These calculated values have been blurred a little, so none is exact.

We consider the Ge–Ge complex (Ge_Al–Ge_Al) in aluminum nitride, for which the approximate HSE06 hybrid DFT (+2/0) defect level above the top of the valence band is 4.7 eV.
Approximate HSE06 hybrid DFT puts the (+1/0) defect level above the top of the valence band for the vacancy–In complex (Vac_Zn–In_Zn) in zinc oxide at 0.49 eV.
Here the (0/−2) defect level above the top of the valence band for the Cu–Mg complex (Cu_i–Mg_Al) in sapphire (alumina) (remark: the host may rearrange around Mg_Al–Cu_i(-2); Mg_Al–Cu_i can rearrange into a lower defect) is given by approximate r2SCAN meta-GGA as 6.82 eV.
For the (+3/+2) defect level above the top of the valence band of B on N's site next to Mg on B's site in h-BN (P63/mmc) (remark: B_N–Mg_B(+3) may not be converged), approximate PBE0 yields about 1.48 eV.
Here the (0/−1) defect level above the top of the valence band for the vacancy–Si complex (Vac_Ga–Si_In) in CuAu-I ordered In0.5Ga0.5As (P-4m2, ordered arrangement of the alloy atoms) (remark: Si_In–v_Ga(0) may not be converged; Si_In–v_Ga can rearrange into a lower defect) is given by approximate HSE06 hybrid DFT as about -0.26 eV.
Estimated (+4/+2) defect level above the top of the valence band for N on O's site next to a vacancy of O in rutile GeO2 (P42/mnm) (remark: N_O–v_O(+4) may not be converged) (approximate HSE06 hybrid DFT): about 0.33 eV.
Result for the Zr–O complex (Zr_Al–O_N) in aluminum nitride, approximate r2SCAN meta-GGA level, (+1/0) defect level above the top of the valence band: about 3.7 eV.
Approximate HSE06 hybrid DFT | the N–Ga complex (N_O–Ga_Mg) in magnesium oxide | (+2/+1) defect level above the top of the valence band | 0.3 eV
